Surrogate-model predictions for materials that may not exist (not simulated directly)

At the ML-r2SCAN level, the (1 5 1) facet of Ga5ONi4 (space group No. 12) shows a work function Φ of 4.61 eV.

At the ML-DD-RSH-CAM level, a C vacancy defect in C15H10BrFO3S (space group No. 2) (remark: further charges may be stable) shows an E(-/0) - E_VBM of 4.39 eV.

At the ML-r²SCAN+rVV10 with HSE06 band edges level, a film of K2MgH4(001) on Ag2SeO4(001) shows a barrier height for holes going from K2MgH4 to Ag2SeO4 of 0.30 eV.

At the ML-r²SCAN+rVV10 level, Au(111) on top of baryte-structured BaSO4(001) (remark: this method failed a lab check) shows a work of separation (WoS) of 0.42 J/m2.

At the ML-r²SCAN with HSE06 band edges level, an O-on-Ga antisite defect in Ga5P3O3 (space group No. 25) (in the growth regime where the defect forms most readily) (remark: further charges may be stable) shows a formation energy (E_F = E_g/2) of 4.05 eV.

According to ML-r²SCAN+rVV10, LaYO3(100) with a Pt(111) overlayer (remark: this method failed a lab check) has a work of interfacial separation of 1.78 J/m2.

According to ML-r²SCAN+rVV10 with HSE06 band edges, the Sn(101)–ML PtSe2 interface (remark: this method failed a lab check) has a Schottky barrier Φ_n of 0.73 eV.

At the ML-r2SCAN level, amorphous Si52Ni32B16 oxide (remark: a learned potential made the glass) shows a static dielectric constant ε_0 of 5.24.

According to ML-r²SCAN+rVV10, amorphous Ga44Si33W14Al9 oxide (remark: a learned potential made the glass) has a Young modulus of 62 GPa.

At the ML-r2SCAN level, NdNi2Ge2 (space group I4/mmm) (remark: 4f levels left out) shows a predicted electronic band gap of 0.00 eV.

At the ML-r2SCAN level, RuSc3Ge3 (space group No. 12) shows a formation enthalpy of -0.87 eV atom⁻¹.

According to ML-r²SCAN+rVV10 with HSE06 band edges, a film of MoO3(100) on WSe2(0001) has a barrier height for holes going from MoO3 to WSe2 of -2.83 eV.